# ML estimates (not calculations)

According to ML-HSE06, Al3Te4As2Au [Pmm2] has an optical refractive index of 3.07.
At the ML-r²SCAN level, ScMg2NbN4 [Pmn21] shows an optical refractive index of 2.33.
At the ML-r2SCAN+U and HSE06 level, Al8 In4 Se21 V3 [P2_1, monoclinic] shows an optical refractive index of 2.42.
At the ML-r2SCAN+U and HSE06 level, Ba2CaZnFe2F14 [C2/c] shows an optical refractive index of 1.537.